Estimates for ideal, clean interfaces

ML-r2SCAN+rVV10 run on Al (001) deposited on polar orthorhombic hafnia-structured HfO2 (100) (remark: this method failed a lab check: a work of adhesion's change between two substrates) finished: work of separation = 1.1 J/m²
ML-r2SCAN+rVV10 run on orthorhombic Pt2Ge3 (001)/orthorhombic AlInN2 (010) [wurtzite (10-10)] interface (remark: this method failed a lab check: work of separation) finished: work of separation = 2.9 J/m²